Estimated by a model fitted to DFT

At the ML-estimated r2SCAN+rVV10 level, a β-MoTe2(001)/MnPS3(001) junction (remark: this method failed a lab check: work of separation) shows an ideal work of separation (W_sep) of 0.28 J m⁻².